compound	theory	remark	predicted gap without tail states [eV]
amorphous Ga12Sb51Se18S19	ML-HSE06	a learned potential made the glass	1.5
amorphous Zr18As6Te76	ML-HSE06	a learned potential made the glass	1.4